Estimates, from a fitted model

# ML-estimated band gap [electron volts]; ML-estimated bulk modulus [GPa]; ML-estimated Debye temperature [K]; ML-estimated shear modulus μ [GPa]
trigonal La0.03Eu0.12SbS2 (P-3m1) = 1.3 30 210 17
TiTl2Cl0.02I5.98O18 = 3.2 32 220 19
Sr3Zn2Br2O4 = 3.7 60 290 33
Cs0.98H0.02AuI3 = 1.1 14 99 6.3
NdAgCdAs2 = 0.59 65 240 33
Ba2PNO3 = 4.5 69 300 30
LaCu0.4Te1.94O0.06 = 0.59 54 210 26
Ge0.28Pb0.72S = 1.4 38 190 19
AsSeBr = 2.0 17 150 10
STb0.04B1.96 = 1.9 100 730 79
Na3AlO3 = 4.6 64 500 31
P4/nnc BiGa2O4 = 2.8 90 360 49
Y2MgIrO6 = 0.9 170 450 69
Tl2In2TeS0.6Se2.4 = 1.4 26 140 14
CsGd0.19Bi2.81Cl2O4 = 3.1 30 170 16
CrPSe4 = 1.0 29 210 18
Pt0.91Al0.09Se2 = 0.9 56 210 28
Li0.07Na0.93AsSe2 = 1.7 21 190 11
Na0.96H0.04TbO2 = 5.3 90 420 56
MnPS2.74Se0.26 = 2.9 34 250 19
Na0.7Li4.3AlO4 = 6.5 74 690 48
cubic In0.56Ga0.44As (F-43m) = 0.71 64 270 35
Rb3Al6BrO10 = 6.1 67 420 34
HgY2BeTe5 = 1.0 41 180 19
K2NaAlAs2 = 1.5 27 250 14
SrO0.34Te0.66 = 3.1 46 210 23
Cs2Sn0.89In0.12I5.88 = 1.2 10 98 5.0
BiCo0.4Fe0.6O3 = 2.2 90 290 37
Na0.5Ge0.95Sn0.05Pb1.75S4 = 2.0 32 190 16
CaBiO1.34N0.66Br = 2.6 44 210 24
trigonal MgBa3P2O9 (P-3m1) = 6.9 90 420 51
orthorhombic Na1.96Li0.04AgSb (Cmcm) = 1.0 25 200 13